Within ML-DFT-r2SCAN, Sr16LiGa6Pt3 (space group Pca21) is found to have a bulk resistivity at room temperature of 166 μΩ·cm.